{"formula": "Co3CuO", "sg": "Cmcm", "xc": "ML-r²SCAN", "electrical resistivity at 300 K [micro-ohm cm]": 21}
{"formula": "Ca0.5Ba0.5SnO3/BiSc0.75In0.25O3 heterojunction on SrTiO3(001)", "xc": "an ML model of a dielectric-dependent hybrid with spin–orbit coupling", "remark": "this method failed a lab check", "conduction-band edge of BiIn0.25Sc0.75O3 above that of Ba0.5Ca0.5SnO3 [eV]": 0.9}
{"formula": "Cu2Ta5S10", "sg": "P-43m", "xc": "ML-r²SCAN", "ħω_p [eV]": 1.8}
{"formula": "Yb7Mg14MnFe15", "sg": "Fd-3m", "case": "neutral Mg vacancy, Mg-rich", "xc": "ML-r²SCAN", "energy of formation [eV]": 1.0}
{"formula": "(101) La2MgSO6 surface", "sg": "Pnma", "case": "from the bulk band edges", "xc": "ML-HSE06", "valence band maximum below the vacuum level [eV]": 5.4}
{"formula": "P-3m1 SrZn2P2(0001) on I4/mmm Ba2ZrO4(001)", "xc": "ML-r2SCAN+rVV10 with HSE06 band edges", "valence-band edge of SrZn2P2 above that of Ba2ZrO4 [eV]": 2.6}
{"formula": "amorphous Te55Si19Se14Ga12", "xc": "ML-r2SCAN+D3", "remark": "a learned potential made the glass", "predicted band gap Eg excluding band-tail states [eV]": 1.3}
{"formula": "Sm2Te3O12", "sg": "P-3m1", "xc": "ML-HSE06", "remark": "4f levels left out", "predicted band-gap energy [eV]": 4.2}